Calculated results with some random noise added

| Formula | Case | Functional | Remark | Result |
|---|---|---|---|---|
| ZnTe | (N(Te) + Va(Zn)) complex | approximate DFT-HSE06 | N_Te–v_Zn can rearrange into a lower defect | E_bind for (N(Te)–Va(Zn))⁰ formed from N(Te)⁻¹ + Va(Zn)⁰ + h⁺ (energy released on pairing) 0.27 eV |
| GaN | (Ca(Ga) + Hᵢ) complex | approximate DFT-HSE06 | - | E_bind for (Ca(Ga)–Hᵢ)⁺¹ formed from Ca(Ga)⁰ + Hᵢ⁺¹ (energy released on pairing) 1.2 eV |